Neural-network predictions for real and hypothetical materials

Compound & Functional & Remark & Predicted band gap energy by the Tauc method [eV] \\
\hline
amorphous Ta58Hf42 oxynitride with 32% N & ML-r²SCAN with HSE06's shift & a learned potential made the glass; this method failed a lab check & 3.43 \\
amorphous B$_{23.8}$Al$_{6.5}$Ti$_{6.1}$Si$_{1.9}$O$_{61.6}$ & ML-r²SCAN with HSE06's shift & a learned potential made the glass; this method failed a lab check & 4.62 \\